- Na3AgO2 (Ibam), interstitial hydrogen atom: ML-HSE06 (remark: further charges may be stable) transition level above valence band (+1/0) 1.54 eV
- AlSb/In0.125Al0.875As0.375Sb0.625 heterojunction, pseudomorphic on In0.6875Al0.3125Sb(001): ML-HSE06 + spin-orbit coupling (remark: this method failed a lab check) hole barrier from the first layer into the second -0.03 eV
- NaLa7Bi7IO32 (P2): ML-r²SCAN (remark: without LO-TO splitting) highest zone-center phonon 691 cm⁻¹
- Nb (Im-3m), dilute limit of Sc doping: ML-r²SCAN heat of solution from its element 0.56 eV
- Ir(001)/Y2Si2O7(110) interface: ML-r2SCAN+rVV10 with HSE06 band edges electron barrier 2.89 eV
- ordered In0.25Ga0.75N (Cm), zinc atom occupying a gallium lattice site: ML-r2SCAN with HSE06 band edges (remark: further charges may be stable) transition level above valence band (0/-1) 0.25 eV
- SrInTaO5 (C2/c): ML-r²SCAN shear modulus 39.5 GPa
- V4FeRh4(102) slab (I4/mmm): ML-r²SCAN surface energy 2.47 J/m²
- KCuO2(110) on CaZn2P2(0001): ML-r2SCAN+rVV10 with HSE06 band edges valence offset (film less substrate) -2.42 eV
- HfTh2Sn3B2O9N2 (P312): ML-r²SCAN formation energy -2.56 eV per atom
- YScO3(110)/VP(10-10) interface: ML-r2SCAN+rVV10 (remark: this method failed a lab check) work of separation 1.49 J/m²
- NbVPt4 (Pmmm): ML-r²SCAN estimated band gap 0.00 eV
- Co2Si10Ni2GeRu7 (P2_1): ML-r²SCAN bulk modulus 230 GPa
- Cmcm NiB(110) on Pnma Ca2Si(011): ML-r2SCAN+rVV10 (remark: this method failed a lab check) work of separation 2.49 J/m²
- ordered LiMg2Al1.2In0.8Te4P (P2_1): ML-r2SCAN+rVV10 estimated band gap 2.20 eV
- Mg12Cr2HgTe3Se12 (Cmm2), neutral missing mercury atom, Hg-rich regime: ML-r²SCAN formation energy 0.35 eV
- Ni impurity in Ir at T = 600 K: ML-r²SCAN free energy of segregation to grain boundaries -0.22 eV
- InTaO4 (I41md), (110) surface: ML-r²SCAN ionization energy 7.77 eV
- Sc4Tl8C3O12 (C2/m): ML-r²SCAN electronic permittivity by r2SCAN 6.21
- amorphous La62Hf38 oxide: ML-r2SCAN with HSE06's shift (remark: a learned potential made the glass; this method failed a lab check) estimated Tauc gap 5.30 eV
- Na3Gd4Th4S11 (P-31m): ML-HSE06 estimated band gap 0.00 eV
- Ba2MgAs2 (Cmc2_1), aluminum atom occupying a magnesium lattice site: ML-r2SCAN+rVV10 with HSE06 band edges (remark: further charges may be stable) transition level above valence band (+1/0) 1.46 eV
- CdxMg1−xSe (x = 0.25)/HgxMg1−xSe (x = 0.25) heterojunction, pseudomorphic on In0.25Ga0.75As(001): ML-HSE06 + spin-orbit coupling (remark: this method failed a lab check) hole barrier from the first layer into the second -0.25 eV
- Li2BeGeS4 (Pna2_1): ML-r2SCAN+rVV10 mean lattice thermal conductivity with one isotope of each element at 300 K by the Boltzmann equation in r2SCAN 10.2 W/(m K)